Surrogate-model predictions for known or invented materials.

[ML-r2SCAN and HSE06] Al11KO16F2 (space group #1): electronic contribution to the dielectric constant = 2.60